Estimates for ideal, clean interfaces

Fd-3m LuIr2(111) on top of P-3m1 SiTe2(0001) | ML-estimated r2SCAN+rVV10 | work of separation: 2.32 J/m²
R-3m LiPb(10-11) on top of Pm-3m YB6(111) | ML-estimated r2SCAN+rVV10 | work of separation: 1.08 J/m²
Cmcm CrB(021) on top of Pnnm OsP2(010) | ML-estimated r2SCAN+rVV10 (remark: this method failed a lab check: work of separation) | work of separation: 4.59 J/m²
Pm-3m SmRh(110) on top of I4/mmm In(001) | ML-estimated r2SCAN+rVV10 | work of separation: 1.92 J/m²
Pm-3m ScPt3(111) on top of P42/mnm TaO2(101) | ML-estimated r2SCAN+rVV10 | work of separation: 3.24 J/m²
Imma BaAg2(112) on top of Fm-3m YH2(111) | ML-estimated r2SCAN+rVV10 | work of separation: 1.02 J/m²
TiN(001)/rutile-type SnO2(100) interface | ML-estimated r2SCAN+rVV10 (remark: this method failed a lab check: a work of adhesion's change between two substrates) | work of separation: 1.76 J/m²
P4/mmm MnAl(001) on top of Fd-3m Fe3O4(100) | ML-estimated r2SCAN+rVV10 | work of separation: 3.03 J/m²
P63/mmc Ti2GaC(0001) on top of I4/mmm TaNi2(001) | ML-estimated r2SCAN+rVV10 | work of separation: 4.95 J/m²
I4/mmm NbGa3(001) on top of Pm-3m SmRh(100) | ML-estimated r2SCAN+rVV10 | work of separation: 3.81 J/m²
Pm-3m Ti3AlN(110) on top of Pca21 HfO2(110) | ML-estimated r2SCAN+rVV10 (remark: this method failed a lab check: work of separation) | work of separation: 2.91 J/m²
F-43m ZnTe(100) on top of I-4 Cu2ZnGeTe4(100) | ML-estimated r2SCAN+rVV10 | work of separation: 1.23 J/m²
P63/mcm Y5Ge3(0001) on P6/mmm TaB2(10-11) | ML-estimated r2SCAN+rVV10 | work of separation: 2.47 J/m²
Pt(111)/rutile-type IrO2(101) interface | ML-estimated r2SCAN+rVV10 (remark: this method has passed no lab check, and failed one on pairs that react) | work of separation: 2.15 J/m²
La(001)/TiO2(001) (brookite type) interface | ML-estimated r2SCAN+rVV10 (remark: this method failed a lab check: a work of adhesion's change between two substrates) | work of separation: 2.07 J/m²
R-3m PdCoO2(0001) on P63/mmc AlTi4N3(0001) | ML-estimated r2SCAN+rVV10 | work of separation: 6.43 J/m²
Pm-3m Ti3AlN(100) on top of P6/mmm ZrB2(10-11) | ML-estimated r2SCAN+rVV10 | work of separation: 3.4 J/m²
C2/m NbTe2(10-1) on top of Im-3m Fe(110) | ML-estimated r2SCAN+rVV10 | work of separation: 1.78 J/m²
P63/mmc Hf(10-10) on top of P63/mmc Nd(0001) | ML-estimated r2SCAN+rVV10 | work of separation: 2.66 J/m²
Pnma NiSi(111) on top of Fm-3m TaC(100) | ML-estimated r2SCAN+rVV10 | work of separation: 2.6 J/m²
Fm-3m Pt(111) on top of F-43m ErNiSb(110) | ML-estimated r2SCAN+rVV10 (remark: this method failed a lab check: work of separation) | work of separation: 3.5 J/m²
Co(0001)/B-type pentoxide-type Ta2O5(111) interface | ML-estimated r2SCAN+rVV10 (remark: this method failed a lab check: a work of adhesion's change between two substrates) | work of separation: 1.23 J/m²
Pnma Ru4Si3(001) on top of Pnma NdGaO3(100) | ML-estimated r2SCAN+rVV10 (remark: this method failed a lab check: work of separation) | work of separation: 2.31 J/m²
Fdd2 Y3Ge5(011) on Fd-3m Co3O4(100) | ML-estimated r2SCAN+rVV10 (remark: this method failed a lab check: work of separation) | work of separation: 3.86 J/m²
Pm-3m HoHg(111) on top of P-3m1 La2O3(0001) | ML-estimated r2SCAN+rVV10 (remark: this method failed a lab check: work of separation) | work of separation: 1.44 J/m²
Pm-3m ScPd3(100) on I4/mcm Hf2Si(001) | ML-estimated r2SCAN+rVV10 | work of separation: 4.78 J/m²
Pm-3m TiRu(110) on top of F-43m GaSb(110) | ML-estimated r2SCAN+rVV10 (remark: this method failed a lab check: work of separation) | work of separation: 2.62 J/m²
Pm-3m TmAu(110) on top of Pm-3m FeNi3(111) | ML-estimated r2SCAN+rVV10 | work of separation: 3.31 J/m²
I4/mmm Mn2Au(001) on top of Amm2 BaTiO3(100) | ML-estimated r2SCAN+rVV10 (remark: this method failed a lab check: work of separation) | work of separation: 1.95 J/m²
Fd-3m LiGa(111) on Pm-3m FeRh(110) | ML-estimated r2SCAN+rVV10 | work of separation: 1.91 J/m²
I41/amd Sn(100) on I4/mmm ZrH2(101) | ML-estimated r2SCAN+rVV10 | work of separation: 1.52 J/m²
Pnma IrGe(101) on top of I4/mcm CoSn2(110) | ML-estimated r2SCAN+rVV10 | work of separation: 2.23 J/m²